Machine-learning estimates, not calculations

When tetragonal FePt(001) on top of cubic CaO(100) is calculated with estimated r²SCAN+rVV10 (remark: this method failed a lab check: work of separation), the work of separation is 0.85 J/m². We ran estimated r²SCAN+rVV10 on orthorhombic CuTe(001) on top of trigonal Li<sub>2</sub>ZrF<sub>6</sub>(10-11) (remark: this method failed a lab check: work of separation) and found that its work of separation is 0.16 J/m². When monoclinic Nb<sub>2</sub>Se(100) on top of kagome CoSn(0001) is calculated with estimated r²SCAN+rVV10, the work of separation is 2.74 J/m². When monoclinic Ta<sub>2</sub>Se<sub>3</sub>(10-1) on top of monoclinic Pd<sub>7</sub>Se<sub>2</sub>(100) is calculated with estimated r²SCAN+rVV10, the work of separation is 1.11 J/m². When Fdd2 Y3Ge5(001) on I41md NbP(001) is calculated with estimated r²SCAN+rVV10, the work of separation is 3.22 J/m². When P42/n Zr3Ge(100) on I4/mcm W2B(001) is calculated with estimated r²SCAN+rVV10, the work of separation is 4.47 J/m². When C15 YPt<sub>2</sub>(111) on top of rhombohedral Bi<sub>2</sub>Se<sub>3</sub>(0001) is calculated with estimated r²SCAN+rVV10 (remark: this method failed a lab check: work of separation), the work of separation is 1.97 J/m². When hexagonal ScB<sub>2</sub>(11-20) on top of tetragonal TiAl(110) is calculated with estimated r²SCAN+rVV10, the work of separation is 3.43 J/m². When rhombohedral Ba<sub>2</sub>BiSbO<sub>6</sub>(10-14) on top of orthorhombic BiInO<sub>3</sub>(010) is calculated with estimated r²SCAN+rVV10, the work of separation is 1.54 J/m². When fcc Au(100) on top of hexagonal MoN(10-11) is calculated with estimated r²SCAN+rVV10, the work of separation is 2.5 J/m². When hexagonal Co(10-11) on top of orthorhombic TiSi(001) is calculated with estimated r²SCAN+rVV10, the work of separation is 3.66 J/m². We ran estimated r²SCAN+rVV10 on δ-NbN(100) on top of bcc V(111) and found that its work of separation is 3.58 J/m². When hexagonal Na<sub>3</sub>P(0001) on top of orthorhombic SiSe<sub>2</sub>(010) is calculated with estimated r²SCAN+rVV10, the work of separation is 0.28 J/m². We ran estimated r²SCAN+rVV10 on marcasite-type CuSe<sub>2</sub>(001) on top of α-MoGe<sub>2</sub>(001) and found that its work of separation is 2.4 J/m². When hexagonal AlB<sub>2</sub>(0001) on top of trigonal NiTe<sub>2</sub>(0001) is calculated with estimated r²SCAN+rVV10, the work of separation is 0.81 J/m². When cubic TiRu(100) on top of hexagonal SrAgP(10-10) is calculated with estimated r²SCAN+rVV10 (remark: this method failed a lab check: work of separation), the work of separation is 1.64 J/m².